Estimated by a model fitted to DFT

{"compound": "polar orthorhombic HfO2", "system": "Si on Hf's site next to W on Hf's site", "method": "ML-HSE06", "binding energy associated with Si_Hf(-2) + W_Hf(-6) → Si_Hf–W_Hf(-8) [eV]": -0.93}
{"compound": "wurtzite AlN", "system": "Se at a site normally held by N as a nearest neighbour of Fe at a site normally held by Al", "method": "ML-estimated HSE06", "pair binding energy at total charge +2 [eV]": 0.08}